# Neural-network predictions for possibly hypothetical materials (not first-principles results)

ML-r²SCAN run on ZnTe (zinc telluride) (space group No. 216), (210) surface plane finished: adsorption energy of H by r2SCAN = 1.34 eV
ML-RPBE run on TiW2 (space group Fd-3m), (311) surface finished: adsorption energy of C by RPBE = 0.09 eV
ML-RPBE run on TlRh₂O₄ (thallium rhodium oxide) (space group No. 227), (110) surface plane finished: adsorption energy of H by RPBE = -0.92 eV
an ML model of the study of adsorption in HSE06 (starting from r²SCAN's structures) run on MoSi (molybdenum silicide) (space group No. 223), (211) surface plane finished: adsorption energy of H by HSE06 = -0.56 eV
an ML model of the study of adsorption in HSE06+D4 (starting from r²SCAN's structures) run on scheelite-type AgReO₄(213) surface finished: adsorption energy of CH3 by HSE06+D4 = 1.26 eV
ML-RPBE run on palmierite-type Sr₃V₂O₈(0001) surface finished: adsorption energy of H by RPBE = 0.79 eV
ML-RPBE run on ScCa₄P₃ (scandium calcium phosphide) (space group No. 123), (102) surface plane finished: adsorption energy of S by RPBE = -2.87 eV
ML-r²SCAN run on RbNi4As2 (space group Cmmm), (111) surface finished: adsorption energy of Cl by r2SCAN = -1.66 eV
an ML model of the study of adsorption in HSE06+D4 (starting from r²SCAN's structures) run on Bi₂SeO₆(110) surface (space group No. 29) finished: adsorption energy of H by HSE06+D4 = -0.43 eV
ML-RPBE run on Ta₃Li₁₁Se₂ (tantalum lithium selenide) (space group No. 139), (001) surface plane finished: adsorption energy of N by RPBE = -0.71 eV
ML-RPBE run on LiFe₂P₂ (lithium iron phosphide) (space group No. 139), (001) surface plane finished: adsorption energy of OOH by RPBE = 3.13 eV
ML-RPBE run on Ba₄SiMn₃(101) surface (space group No. 11) finished: adsorption energy of N by RPBE = -1.06 eV